Estimated by a model fitted to DFT

sinoite (Si2N2O), Al–Cu defect pair (Al_Si–Cu_i) by ML-estimated hybrid DFT (HSE06) -> binding energy (isolated defects minus complex) for Al_Si′ + Cu_i′ -> (Al_Si–Cu_i)′′ -0.34 eV
diamond cubic Si in #227, Te–Co defect pair (Te_Si–Co_i) by estimated hybrid DFT (HSE06) -> binding energy (isolated defects minus complex) for Te_Si^{•} + Co_i^{•} -> (Te_Si–Co_i)^{••} -0.22 eV
monoclinic HfO2 in P21/c, Fe on Hf's site next to La on Hf's site by ML-predicted hybrid DFT (HSE06) -> binding energy (isolated defects minus complex) for Fe_Hf^{•} + La_Hf^{×} -> (Fe_Hf–La_Hf)^{•} 0.71 eV
cubic CaF2, Mn–Si defect pair (Mn_Ca–Si_Ca) by ML-estimated hybrid DFT (HSE06) -> binding energy (isolated defects minus complex) for Mn_Ca^{×} + Si_Ca^{•} -> (Mn_Ca–Si_Ca)^{•} 1.6 eV
alpha-Al2O3 in R-3c, B on Al's site next to interstitial Cu by estimated hybrid DFT (HSE06) -> binding energy (isolated defects minus complex) for neutral defects 2.5 eV
monoclinic ZrO2, B–Sr defect pair (B_Zr–Sr_Zr) by ML-hybrid DFT (HSE06) -> binding energy (isolated defects minus complex) for B_Zr^{×} + Sr_Zr^{×} -> (B_Zr–Sr_Zr)^{×} 1.81 eV
bixbyite In2O3 in Ia-3, Ta on In's site next to interstitial vanadium (V, which isn't a vacancy) by ML-predicted hybrid DFT (HSE06) -> binding energy (isolated defects minus complex) for neutral defects -0.16 eV
4H-SiC, Be–Co defect pair (Be_Si–Co_C) by ML-hybrid DFT (HSE06) -> binding energy (isolated defects minus complex) for Be_Si′′ + Co_C^{•} -> (Be_Si–Co_C)′ 2.69 eV